Surrogate-model predictions

cubic MgO (Fm-3m), O vacancy next to a K-for-Mg substitution
functional: ML-hybrid DFT (HSE06)
remark: shallow levels aren't counted
transition level ε(0/+1) measured from the VBM: 3.38 eV

β-Ga2O3 (C2/m), Mo-for-Ga substitution next to a Ca-for-Ga substitution
functional: ML-predicted hybrid DFT (HSE06)
remark: shallow levels aren't counted
transition level ε(+1/+2) measured from the VBM: 1.76 eV

ferroelectric orthorhombic HfO2, Cr interstitial next to an In-for-Hf substitution
functional: ML-hybrid DFT (HSE06)
remark: shallow levels aren't counted
transition level ε(+1/+2) measured from the VBM: 2.37 eV

cubic Sc2O3 (Ia-3), Li interstitial next to an Y-for-Sc substitution
functional: ML-predicted hybrid DFT (HSE06)
remark: shallow levels aren't counted
transition level ε(-1/+1) measured from the VBM: 5.24 eV

cubic InP (F-43m), Fe interstitial next to a Mg-for-In substitution
functional: ML-hybrid DFT (HSE06)
remark: shallow levels aren't counted
transition level ε(0/+1) measured from the VBM: 0.57 eV

diamond cubic Si, vanadium interstitial next to S at a substitutional site
functional: ML-hybrid DFT (HSE06)
remark: shallow levels aren't counted
transition level ε(+1/+2) measured from the VBM: 0.04 eV

rhombohedral perovskite AlLaO3, P-for-La substitution next to a La-on-O antisite
functional: ML-estimated hybrid DFT (HSE06)
remark: shallow levels aren't counted
transition level ε(-1/0) measured from the VBM: 3.89 eV

cubic CaF2, Li-for-Ca substitution next to an As-for-F substitution
functional: estimated hybrid DFT (HSE06)
remark: shallow levels aren't counted
transition level ε(+1/+3) measured from the VBM: 2.97 eV

wurtzite GaN (P6_3mc), Ni interstitial next to a Ga vacancy
functional: ML-predicted hybrid DFT (HSE06)
remark: shallow levels aren't counted
transition level ε(+1/+2) measured from the VBM: 0.11 eV

monoclinic ZrO2, Te-for-O substitution next to a Be-for-Zr substitution
functional: ML-estimated hybrid DFT (HSE06)
remark: shallow levels aren't counted
transition level ε(-2/0) measured from the VBM: 2.63 eV

3C-SiC (F-43m), F on Si's site next to a vacancy of C
functional: ML-estimated hybrid DFT (HSE06)
remark: shallow levels aren't counted
transition level ε(0/+1) measured from the VBM: 1.64 eV

BN (F-43m), Sr on B's site next to interstitial vanadium (V, which isn't a vacancy)
functional: estimated hybrid DFT (HSE06)
remark: shallow levels aren't counted
transition level ε(-1/0) measured from the VBM: 5.2 eV

C (Fd-3m), interstitial C next to interstitial Cl
functional: ML-predicted hybrid DFT (HSE06)
remark: shallow levels aren't counted
transition level ε(0/+1) measured from the VBM: 2.19 eV

theta-Al2O3, Ta-for-Al substitution next to a Si-for-Al substitution
functional: ML-predicted hybrid DFT (HSE06)
remark: shallow levels aren't counted
transition level ε(+2/+3) measured from the VBM: 3.57 eV

rutile SnO2 (P4_2/mnm), B-for-Sn substitution next to an Al-for-Sn substitution
functional: ML-predicted hybrid DFT (HSE06)
remark: shallow levels aren't counted
transition level ε(+1/+2) measured from the VBM: 0.17 eV

low quartz (SiO2), Zr-for-Si substitution next to a Zn-for-Si substitution
functional: surrogate hybrid DFT (HSE06)
remark: shallow levels aren't counted
transition level ε(0/+1) measured from the VBM: 0.12 eV

monoclinic ZrHfO4 (Pc), O vacancy next to a Mg-for-Zr substitution, compositionally ordered alloy
functional: ML-hybrid DFT (HSE06)
remark: shallow levels aren't counted
transition level ε(-4/-2) measured from the VBM: 5.45 eV

C-type Y2O3, Cl interstitial next to a Hf-for-Y substitution
functional: surrogate hybrid DFT (HSE06)
remark: shallow levels aren't counted
transition level ε(0/+1) measured from the VBM: 2.34 eV

rutile GeO2 (P42/mnm), Sr on Ge's site next to interstitial C
functional: surrogate hybrid DFT (HSE06)
remark: shallow levels aren't counted
transition level ε(+2/+3) measured from the VBM: 0.1 eV

zinc-blende ZnTe, O interstitial next to a N-for-Te substitution
functional: ML-estimated hybrid DFT (HSE06)
remark: shallow levels aren't counted
transition level ε(-1/0) measured from the VBM: 0.48 eV

2H-MoS2 (P6_3/mmc), Mo interstitial next to a Co interstitial
functional: surrogate hybrid DFT (HSE06)
remark: shallow levels aren't counted
transition level ε(+2/+3) measured from the VBM: 0.3 eV

wurtzite AlN (P6_3mc), Nb-for-Al substitution next to an Ag-for-Al substitution
functional: surrogate hybrid DFT (HSE06)
remark: shallow levels aren't counted
transition level ε(-2/-1) measured from the VBM: 4.85 eV

HfSiO4 (I41/amd), Nb on Hf's site next to Sr on Si's site
functional: ML-estimated hybrid DFT (HSE06)
remark: shallow levels aren't counted
transition level ε(0/+1) measured from the VBM: 1.65 eV

cubic GaAs, O interstitial next to a Cr interstitial
functional: estimated hybrid DFT (HSE06)
remark: shallow levels aren't counted
transition level ε(+1/+2) measured from the VBM: 0.2 eV